crystal  symmetry  method  RI (long-wavelength limit)
triclinic CdInBTe₂Se₂  P-1  ML-r2SCAN+rVV10 shifted to the HSE06 gap  2.8
triclinic C₁₆H₁₅Ni₃  P-1  ML-r2SCAN+rVV10 shifted to the HSE06 gap  2.1
monoclinic Li₄AlCr₃O₈  P2/m  ML-r2SCAN+U shifted to the HSE06 gap  1.9
Ho2CrCdInS7  C2/m  ML-r2SCAN+rVV10 shifted to the HSE06 gap  2.6
triclinic C₁₃H₁₄O₃Se  P-1  ML-r2SCAN+rVV10 shifted to the HSE06 gap  1.8
monoclinic C₁₆H₈F₄As₂  C2/c  ML-r2SCAN+rVV10 shifted to the HSE06 gap  1.8
monoclinic BaMgNiF₇  P2₁/c  ML-r2SCAN+U shifted to the HSE06 gap  1.60
triclinic TiVI₆  P-1  ML-r2SCAN+U+rVV10 shifted to the HSE06 gap  2.6